Calculated results with some random noise added

{"formula": "monoclinic HfO2", "case": "S_O-O_i pair", "xc": "approximate HSE06", "remark": "S_O–O_i(0) has rearranged away from the named sites", "transition level above valence band (0/-2) [eV]": 2.63}